Machine-learning estimates, not calculations

surrogate r2SCAN+rVV10 gives the hexagonal TaB2(10-11)/cubic TiW(111) [bcc (111)] interface a work of separation of 4.1 J m-2.
surrogate r2SCAN+rVV10 predicts that the cubic ZrMo2(111)/cubic Ir(100) interface has a work of separation of 6.57 J m-2.
surrogate r2SCAN+rVV10 gives a Cr(110)/Al-terminated LiAlO2(101) stack (remark: this method failed a lab check: a work of adhesion's change between two substrates) a work of separation of 1.91 J m-2.
surrogate r2SCAN+rVV10 predicts that the orthorhombic ThS2(100)/cubic PbS(110) interface has a work of separation of 0.41 J m-2.
surrogate r2SCAN+rVV10 gives Fm-3m Co(110) on P63mc InN(0001)B (remark: this method failed a lab check: work of separation) a work of separation of 2.98 J m-2.
surrogate r2SCAN+rVV10 gives a Pb(111)/SrHfO3(001) stack (remark: this method failed a lab check: a work of adhesion's change between two substrates) a work of separation of 0.62 J m-2.
surrogate r2SCAN+rVV10 gives the tetragonal Nb4N5(001)/orthorhombic CaSO4(010) interface (remark: this method failed a lab check: work of separation) a work of separation of 0.95 J m-2.
surrogate r2SCAN+rVV10 predicts that the bct In(101)/cubic SrTl(100) interface has a work of separation of 1.38 J m-2.
surrogate r2SCAN+rVV10 predicts that the cubic Fe4N(111)/CuAu-I-type MnPt(110) interface has a work of separation of 3.86 J m-2.
surrogate r2SCAN+rVV10 gives the cubic ScPd3(110)/cubic HoTe(100) interface a work of separation of 2.37 J m-2.
surrogate r2SCAN+rVV10 gives a Rh(111)/C54-structured TiSi2(001) stack (remark: this method has passed no lab check, and failed one on pairs that react) a work of separation of 4.97 J m-2.
surrogate r2SCAN+rVV10 gives Fd-3m LaRh2(111) on C2/m MnPS3(001) (remark: this method failed a lab check: work of separation) a work of separation of 1.56 J m-2.
surrogate r2SCAN+rVV10 gives the hexagonal Ti(10-11)/tetragonal Ti2N(110) interface a work of separation of 4.33 J m-2.
surrogate r2SCAN+rVV10 gives Pm-3m ScRh3(110) on P2/c MgWO4(010) (remark: this method failed a lab check: work of separation) a work of separation of 1.18 J m-2.
surrogate r2SCAN+rVV10 gives the rhombohedral BaSiF6(10-10)/cubic ScN(100) interface a work of separation of 0.51 J m-2.
surrogate r2SCAN+rVV10 gives the cubic TaN(100)/D8m W5Si3(100) interface a work of separation of 2.05 J m-2.
surrogate r2SCAN+rVV10 gives a Pt3Sn(111)/PtSi(210) stack (remark: this method has passed no lab check, and failed one on pairs that react) a work of separation of 2.86 J m-2.
surrogate r2SCAN+rVV10 predicts that the rutile-type IrO2(110)/orthorhombic PtGeSe(100) interface (remark: this method failed a lab check: work of separation) has a work of separation of 2.26 J m-2.
surrogate r2SCAN+rVV10 gives the tetragonal FePt(001)/cubic AlAs(110) interface (remark: this method failed a lab check: work of separation) a work of separation of 2.83 J m-2.
surrogate r2SCAN+rVV10 gives the CsCl-type YAg(110)/tetragonal CoSn2(101) interface a work of separation of 2.14 J m-2.
surrogate r2SCAN+rVV10 gives the orthorhombic PtGe2(110)/rhombohedral B6P(10-11) interface (remark: this method failed a lab check: work of separation) a work of separation of 2.71 J m-2.
surrogate r2SCAN+rVV10 gives the rhombohedral TlBiTe2(0001)/trigonal CaMg2Bi2(0001) interface a work of separation of 0.6 J m-2.
surrogate r2SCAN+rVV10 gives the trigonal ZrTe2(0001)/tetragonal LaOF(101) interface (remark: this method failed a lab check: work of separation) a work of separation of 0.41 J m-2.
surrogate r2SCAN+rVV10 predicts that the tetragonal CuAl2(211)/cubic PtSn2(110) interface has a work of separation of 1.76 J m-2.